Machine-learning estimates:

CoSeO3·H2O [P21/c, no. 14]; ML-DD-RSH-CAM with spin-orbit coupling; estimated band gap E_g: 6.33 eV
C10H17N3PbTi2 [P-1, no. 2]; ML-HSE06; estimated band gap E_g: 3.15 eV
Na3AcCe2Ga3Si3S15 [P-1]; ML-HSE06; estimated band gap E_g: 2.44 eV
AgVF2 [P63/mcm, no. 193]; ML-HSE06; estimated band gap E_g: 0.00 eV
C8H8Br3N3O4Sr2 [P-1, no. 2]; ML-HSE06; estimated band gap E_g: 4.39 eV
Ta2FeCoSiSb [Pmn21, no. 31]; ML-HSE06; estimated band gap E_g: 1.41 eV
CaAlV(SbO4)2F2 [P1, no. 1]; ML-HSE06; estimated band gap E_g: 2.69 eV
Rb2Pt2 [Pbam, no. 55]; ML-HSE06; estimated band gap E_g: 0.09 eV
CuCr2Y3 [R-3m, no. 166]; ML-HSE06; estimated band gap E_g: 0.00 eV
Na2ZrCl6 [P42/mnm, no. 136]; ML-HSE06; estimated band gap E_g: 4.84 eV
K3Ca2Cl7 [Cmc21, no. 36]; ML-DD-r²SCANH with spin-orbit coupling; estimated band gap E_g: 8.96 eV
Cs2W(O2)4 [P21/c]; ML-HSE06; estimated band gap E_g: 4.20 eV
NdScBr3 [C2/m, no. 12]; ML-DD-r²SCANH (remark: 4f levels left out); estimated band gap E_g: 1.21 eV
Be2Al2Zn8GeTe11 [I-4m2]; ML-DD-RSH-CAM with spin-orbit coupling; estimated band gap E_g: 1.90 eV
C16H14IFO [P21, no. 4]; ML-HSE06; estimated band gap E_g: 4.03 eV
GaSi3Sn3GeC3S [P4mm, no. 99]; ML-HSE06; estimated band gap E_g: 0.00 eV